crystal	symmetry	case	method	remark	(+/0) CTL above the VBM [eV]
rhombohedral SbAsSe₃	R3m	V_Se	ML-DD-RSH-CAM	further charges may be stable	0.47